Predictions of a model fitted to DFT for materials that may not exist:

[ML-HSE06 hybrid DFT] SrMoF₆ (space group R3̄): estimated band gap = 2.25 eV
[ML-r2SCAN+rVV10] P4/nmm LaOF(100) on P21/c NdS2(100) (remark: this method failed a lab check): W_sep = 0.84 J/m2
[ML-r2SCAN+rVV10] Sr₄Y₁₈MnSb₃S₁₄ (space group Cmcm): modulus of rigidity = 44.7 GPa
[ML-r2SCAN meta-GGA] Si–Al–Sr–O glass (18.9 at.% Si, 10.6 at.% Al, 8.3 at.% Sr and 62.1 at.% O) (remark: a learned potential made the glass): estimated gap with tail states = 4.40 eV
[ML-r2SCAN meta-GGA] Ca₃Mg₉AgRh₂ (space group C2/m): plasma frequency = 4.01 eV
[ML-r2SCAN meta-GGA] MnAg₇Te₂ (space group I4/mmm): modulus of rigidity = 17.9 GPa
[ML-r2SCAN meta-GGA] K₂NaLu₂Mn₂S₉ (space group P1̄): bulk modulus = 23.6 GPa
[ML-r2SCAN meta-GGA] SrRh₆Si₄ (space group P6̄m2), (101̄0)-oriented surface: E_surf = 1.92 J/m2
[ML-r2SCAN+U] K₄Pd₃F₁₂ (space group I4₁/amd): average electron effective mass = 3.0 m_e
[ML-r2SCAN with HSE06's shift] amorphous Nb47La29B24 oxide (remark: a learned potential made the glass; this method failed a lab check): estimated Tauc gap = 4.49 eV
[ML-r2SCAN meta-GGA] PbB₂O₃F₂ (space group P31m) (remark: without LO-TO splitting): ω_max(Γ) = 1066 1/cm
[ML-r2SCAN meta-GGA] Sr5MgFe2(GaO3)6 (space group R-3): estimated band gap = 2.25 eV
[ML-r2SCAN meta-GGA] Sr₃Mo₂OsN₄ (space group P6₃/m): E_form = -0.74 eV/atom
[ML-r2SCAN meta-GGA] WSiP₃ (space group P3̄m1), (011̄2)-oriented surface: E_surf = 1.09 J/m2
[ML-r2SCAN0] AlSiO₂N (space group Pca2₁): low-frequency dielectric constant = 5.31
[ML-r2SCAN meta-GGA] crystalline Nb₃ZrC₄ gate on Al₂O₃ (remark: a learned potential made the glass): work of adhesion Wad for rigid separation = 1.26 J/m2
[ML-r2SCAN+rVV10] W₃MoTe₂Se₂S₄ (space group P3m1): bulk modulus = 54 GPa
[ML-r2SCAN+rVV10] Sc(0001) on VB(111) (CrB structure) (remark: this method failed a lab check): W_sep = 4.01 J/m2
[ML-r2SCAN meta-GGA] ZrTiGeSi3 (space group Pmma): E_form = -0.56 eV/atom
[ML-r2SCAN+rVV10 with HSE06 band edges] tetragonal MoO₂(101)/Ag₂SO₄(001) interface (remark: this method failed a lab check): n-SBH = 0.79 eV
[ML-r2SCAN meta-GGA] K₆ReTcH₁₄ (space group C2): estimated band gap = 2.06 eV
[ML-r2SCAN+rVV10] monolayer PdS2 on ZrSiTe: work of adhesion W_adh for rigid separation = 0.27 J/m2
[ML-r2SCAN meta-GGA] Ni₅Fe₂Sn (space group I4/mmm): plasma frequency = 4.44 eV
[ML-r2SCAN+D4] Nb3MoS6 (space group P63/mmc): modulus of rigidity = 72 GPa
[ML-r2SCAN+rVV10 with HSE06 band edges] AgMg₂InTe₄ (space group I4̄2m), Li atom occupying a Mg lattice site (Li_Mg) (remark: further charges may be stable): (−/0) CTL above the VBM = 0.21 eV
[ML-r2SCAN+rVV10] LiSb2(PO4)3 (space group P-1), (01-1) surface: IP = 7.22 eV
[ML-r2SCAN+U+rVV10] K₁₀Na₅Cr₃Br₈F₁₆ (space group Cmmm): mh = 18.4 m_e
[ML-r2SCAN+rVV10] KCrLaSe3 (space group Cmcm): E_form = -1.54 eV/atom
[ML-r2SCAN+rVV10] InAg₂Sn₃Te₃Se₈ (space group P4/mmm): bulk modulus = 55 GPa
[ML-r2SCAN meta-GGA] VIn9Ni5Au (space group Pmmn): E_form = -0.17 eV/atom
[ML-HSE06 hybrid DFT] magnesium monoxide, Li atom occupying a Mg lattice site (Li_Mg) (remark: further charges may be stable): (−/0) CTL above the VBM = 0.36 eV
[ML-HSE06 + spin-orbit coupling] AlGaAs (18.75% Al)/CdSSe (12.5% Se) heterojunction on InP(110) (remark: this method failed a lab check): valence-band offset (Al₀.₁₈₇₅Ga₀.₈₁₂₅As minus CdS₀.₈₇₅Se₀.₁₂₅) = 1.33 eV